{"formula": "a-Si0.92Ti0.08OxNy (N/(N+O) = 0.06)", "xc": "ML-r²SCAN", "remark": "a learned potential made the glass", "zero-frequency dielectric constant": 4.48}